Machine-learning estimates, not calculations

At the ML-estimated r²SCAN+rVV10 level, Ima2 Ba2In2O5(100) on Fm-3m GeTe(100) shows a work of separation of 1.76 J/m².
According to ML-estimated r²SCAN+rVV10, a cubic cesium auride (100)/cubic cadmium sulfide (100) stack has a work of separation of 1.38 J/m².
According to ML-estimated r²SCAN+rVV10, I4/mmm Mn2Au(001) on Pnma PbBr2(001) (remark: this method failed a lab check: work of separation) has a work of separation of 0.92 J/m².
At the ML-estimated r²SCAN+rVV10 level, a fcc copper(100)/orthorhombic Zr2Se(100) stack shows a work of separation of 2.1 J/m².
According to ML-estimated r²SCAN+rVV10, a rhombohedral nickel(II) sulfide (11-20)/orthorhombic Ag3Sn(001) stack has a work of separation of 1.09 J/m².
According to ML-estimated r²SCAN+rVV10, a trigonal BaMg2Bi2(0001)/rhombohedral alumina(0001) stack has a work of separation of 2.11 J/m².
According to ML-estimated r²SCAN+rVV10, a bcc cesium(100)/rutile ruthenium dioxide (110) stack has a work of separation of 1.79 J/m².
According to ML-estimated r²SCAN+rVV10, Fm-3m Ni(110) on Pm-3m NiAl(110) has a work of separation of 3.87 J/m².
According to ML-estimated r²SCAN+rVV10, a marcasite-type copper diselenide (010)/fcc platinum(100) stack has a work of separation of 2.16 J/m².
According to ML-estimated r²SCAN+rVV10, I-4 Ti3Ge(110) on Fm-3m ZrC(100) has a work of separation of 2.69 J/m².
According to ML-estimated r²SCAN+rVV10, a tin(100)/antimony trioxide (100) stack (remark: this method failed a lab check: a work of adhesion's change between two substrates) has a work of separation of 0.23 J/m².
According to ML-estimated r²SCAN+rVV10, a L12 NbRh3(100)/orthorhombic AlO2H(100) stack (remark: this method failed a lab check: work of separation) has a work of separation of 0.73 J/m².
At the ML-estimated r²SCAN+rVV10 level, P6/mmm TaB2(0001) on F-43m InP(111)B (remark: this method failed a lab check: work of separation) shows a work of separation of 3.65 J/m².
According to ML-estimated r²SCAN+rVV10, a fcc rhodium(100)/rhombohedral nickel(II) sulfide (02-21) stack has a work of separation of 3.17 J/m².
According to ML-estimated r²SCAN+rVV10, a rhombohedral RbLuS2(10-11)/rhombohedral cesium oxide (10-14) stack has a work of separation of 0.4 J/m².
At the ML-estimated r²SCAN+rVV10 level, Pm-3m Sc3InN(100) on Fm-3m Pt(100) shows a work of separation of 5.1 J/m².
According to ML-estimated r²SCAN+rVV10, P4/mmm MnPt(110) on Cmcm TaB(111) has a work of separation of 3.98 J/m².
According to ML-estimated r²SCAN+rVV10, P63/mmc Ti3AlC2(0001) on Fm-3m MgS(100) (remark: this method failed a lab check: work of separation) has a work of separation of 1.96 J/m².
According to ML-estimated r²SCAN+rVV10, a hexagonal zirconium(10-10)/fcc aluminum(100) stack has a work of separation of 3.4 J/m².
According to ML-estimated r²SCAN+rVV10, a tetragonal molybdenum dioxide (101)/zinc-blende beryllium telluride (110) stack (remark: this method failed a lab check: work of separation) has a work of separation of 0.93 J/m².
According to ML-estimated r²SCAN+rVV10, a trigonal zirconium ditelluride (0001)/hexagonal titanium diboride (0001) stack has a work of separation of 2.22 J/m².
According to ML-estimated r²SCAN+rVV10, a cubic copper niobium selenide (100)/Ruddlesden-Popper Ca3Ti2O7(100) stack has a work of separation of 0.99 J/m².
At the ML-estimated r²SCAN+rVV10 level, Fm-3m La(111) on I-42d MgGeP2(110) (remark: this method failed a lab check: work of separation) shows a work of separation of 2.44 J/m².
At the ML-estimated r²SCAN+rVV10 level, a cubic TiRu(111)/orthorhombic SrSn(010) stack shows a work of separation of 1.99 J/m².
At the ML-estimated r²SCAN+rVV10 level, an α-V3S(110)/tetragonal Nb3Si2(100) stack shows a work of separation of 3.56 J/m².
At the ML-estimated r²SCAN+rVV10 level, I4/mcm Fe2B(101) on P63/mmc CuS(0001) shows a work of separation of 2.33 J/m².
At the ML-estimated r²SCAN+rVV10 level, P63/mmc Pm(0001) on P-3m1 PtTe2(0001) shows a work of separation of 2.05 J/m².
According to ML-estimated r²SCAN+rVV10, Fm-3m Ni(111) on P63/mmc BaAgP(10-10) (remark: this method failed a lab check: work of separation) has a work of separation of 1.9 J/m².
At the ML-estimated r²SCAN+rVV10 level, Fm-3m Pt(110) on I4/m CsAgO(110) (remark: this method failed a lab check: work of separation) shows a work of separation of 1.12 J/m².
At the ML-estimated r²SCAN+rVV10 level, a tetragonal cadmium tin arsenide (110)/cubic barium zirconate (110) stack shows a work of separation of 1.07 J/m².
According to ML-estimated r²SCAN+rVV10, a cubic niobium-germanium(111)/hexagonal rhenium(0001) stack has a work of separation of 4.2 J/m².
At the ML-estimated r²SCAN+rVV10 level, a tetragonal copper dialuminide (110)/orthorhombic V3B4(112) stack shows a work of separation of 3.04 J/m².